Neural-network predictions for known or invented materials.

* CuAu-ordered copper aluminium disulphide, Nb_Al: ML-DD-RSH-CAM (remark: further charges may be stable) (0/-1) charge transition level above the VBM 2.7 eV
* SrAcF5 (C2/c), Ac on Sr's site: ML-r2SCAN with HSE06 band edges (remark: further charges may be stable) (0/-1) charge transition level above the VBM 8.5 eV
* Ca2BiF (P21/c), O on F's site: ML-DD-RSH-CAM (remark: further charges may be stable) (0/-1) charge transition level above the VBM 0.1 eV
* RaFeIO6 (P312), O vacancy: ML-r2SCAN with HSE06 band edges (remark: further charges may be stable) (0/-1) charge transition level above the VBM 2.7 eV